| Formula | Space group | Functional | Result |
|---|---|---|---|
| Cu₃Au(111)/potassium chloride (110) (rock salt type) | - | ML-r2SCAN+rVV10 with HSE06 band edges | ΦBn 2.91 eV |
| FeSi₇Tc₄Mo₂ (112) surface | Immm | ML-r²SCAN | workfunction 4.68 eV |